At the ML-r2SCAN with hybrid band edges level, the GaN–Sm0.9Si0.1O0.94N0.4 interface (remark: a learned potential made the glass; this method failed a lab check; 4f levels left out) shows a conduction band offset (CBO, Sm0.9Si0.1O0.94N0.4 minus GaN) of 0.9 eV.
According to ML-r2SCAN with hybrid band edges, the GaSb–Ga0.9La0.1O1.09N0.27 interface (remark: a learned potential made the glass; this method failed a lab check) has a conduction band offset (CBO, Ga0.9La0.1O1.09N0.27 minus GaSb) of 0.3 eV.
At the ML-r2SCAN with hybrid band edges level, amorphous Ga2Sn2O7 on GaN (remark: a learned potential made the glass; this method failed a lab check) shows a conduction band offset (CBO, Ga2Sn2O7 minus GaN) of -0.8 eV.
At the ML-r2SCAN with hybrid band edges level, the Si–Er2Hf2O7 interface (remark: a learned potential made the glass; this method failed a lab check; 4f levels left out) shows a conduction band offset (CBO, Er2Hf2O7 minus Si) of 1.6 eV.
At the ML-r2SCAN with hybrid band edges level, the SiGe3–GeO2 interface (remark: a learned potential made the glass; this method failed a lab check) shows a conduction band offset (CBO, GeO2 minus SiGe3) of 1.1 eV.
According to ML-r2SCAN with hybrid band edges, amorphous Pb0.6Si0.4O2 on GaN (remark: a learned potential made the glass; this method failed a lab check) has a conduction band offset (CBO, Pb0.6Si0.4O2 minus GaN) of 0.9 eV.
According to ML-r2SCAN with hybrid band edges, the GaAs–Si0.7Ta0.3O2.15 interface (remark: a learned potential made the glass; this method failed a lab check) has a conduction band offset (CBO, Si0.7Ta0.3O2.15 minus GaAs) of 2.2 eV.
According to ML-r2SCAN with hybrid band edges, the Si3Ge–Sc2O3 interface (remark: a learned potential made the glass; this method failed a lab check) has a conduction band offset (CBO, Sc2O3 minus Si3Ge) of 1.8 eV.
At the ML-r2SCAN with hybrid band edges level, the InGaAs2–La2Sr2O5 interface (remark: a learned potential made the glass; this method failed a lab check) shows a conduction band offset (CBO, La2Sr2O5 minus InGaAs2) of 2.3 eV.
At the ML-r2SCAN with hybrid band edges level, the Ge–Al0.7La0.3O0.91N0.39 interface (remark: a learned potential made the glass; this method failed a lab check) shows a conduction band offset (CBO, Al0.7La0.3O0.91N0.39 minus Ge) of 2.3 eV.
At the ML-r2SCAN with hybrid band edges level, the single-layer WS2–Al0.5Ba0.5O0.91N0.23 interface (remark: a learned potential made the glass; this method failed a lab check) shows a conduction band offset (CBO, Al0.5Ba0.5O0.91N0.23 minus WS2) of 2.4 eV.
According to ML-r2SCAN with hybrid band edges, the 4H-SiC–Sc0.5Ta0.5O1.22N0.52 interface (remark: a learned potential made the glass; this method failed a lab check) has a conduction band offset (CBO, Sc0.5Ta0.5O1.22N0.52 minus 4H-SiC) of -0.2 eV.